Machine-learning estimates, not calculations

[estimated r²SCAN+rVV10] film of Ta3Al2C (100) on MoP2 (010): work of separation = 3 J/m²
[estimated r²SCAN+rVV10] I41md NbP(001) on I4/mmm La2BiO2(103): work of separation = 2.4 J/m²
[estimated r²SCAN+rVV10] film of LiH (100) on Ag3PS4 (010): work of separation = 0.4 J/m²
[estimated r²SCAN+rVV10] ZrSi (111) covered by CuZn (110) (remark: this method has passed no lab check, and failed one on pairs that react): work of separation = 2.7 J/m²
[estimated r²SCAN+rVV10] film of Sr2Ta2O7 (010) on RbGeI3 (100): work of separation = 0.3 J/m²
[estimated r²SCAN+rVV10] film of AgAlS2 (103) on rhombohedral BaTiO3 (11-20): work of separation = 1.2 J/m²
[estimated r²SCAN+rVV10] film of NbP (101) on FeAl3Si2 (100): work of separation = 2.6 J/m²
[estimated r²SCAN+rVV10] film of Pm (0001) on SrCu2O2 (101) (remark: this method failed a lab check: work of separation): work of separation = 1.8 J/m²
[estimated r²SCAN+rVV10] film of KMgF3 (100) on BaGeF6 (01-12): work of separation = 0.6 J/m²
[estimated r²SCAN+rVV10] film of TaMoN (001) on TiAl3 (001): work of separation = 2.2 J/m²
[estimated r²SCAN+rVV10] film of KBrO3 (11-20) on BaNb2O6 (010): work of separation = 0.7 J/m²
[estimated r²SCAN+rVV10] film of MnIr (112) on K2Pt (110) (remark: this method failed a lab check: work of separation): work of separation = 2 J/m²
[estimated r²SCAN+rVV10] film of TiAl3 (001) on Ni3Sn4 (001): work of separation = 2.8 J/m²
[estimated r²SCAN+rVV10] film of TaN (11-20) [P-6m2] on AlB2-type YSi2 (10-11): work of separation = 2.7 J/m²
[estimated r²SCAN+rVV10] Fd-3m LuIr2(111) on Fddd TiGe2(010): work of separation = 3.9 J/m²
[estimated r²SCAN+rVV10] film of NbB2 (11-20) on Rh (100): work of separation = 5.2 J/m²
[estimated r²SCAN+rVV10] film of PtGe (001) on TaN (10-10) [P-62m]: work of separation = 2.9 J/m²
[estimated r²SCAN+rVV10] MoB2 (10−14) covered by Al (001) (remark: this method has passed no lab check, and failed one on pairs that react): work of separation = 2.9 J/m²
[estimated r²SCAN+rVV10] film of HoS (100) on Ru5Si3 (110): work of separation = 2.6 J/m²
[estimated r²SCAN+rVV10] film of NiS (11-20) on Hf (0001): work of separation = 3.9 J/m²
[estimated r²SCAN+rVV10] film of SnSe (010) [Cmcm] on As2Se3 (010): work of separation = 0.4 J/m²
[estimated r²SCAN+rVV10] film of LiZn (111) on SiTe2 (01-11): work of separation = 1.3 J/m²
[estimated r²SCAN+rVV10] Fe(110) on Li3PO4(010) (lithiophosphate structure) (remark: this method failed a lab check: a work of adhesion's change between two substrates): work of separation = 0.8 J/m²
[estimated r²SCAN+rVV10] film of Zr2Ni (110) on LaB6 (111): work of separation = 3 J/m²